Estimated by a model fitted to DFT

According to ML-predicted HSE, the Ta-Mg pair (Ta_{C}–Mg_{Si}) in 4H-SiC has an association energy (neutral pair from neutral constituents, energy released on pairing) of 4.11 eV.

According to estimated HSE, F on O's site next to Sr on Al's site in α-Al2O3 (space group R-3c) has an association energy (F_{O}• + Sr_{Al}• → (F_{O}-Sr_{Al})••, energy released on pairing) of 0.41 eV.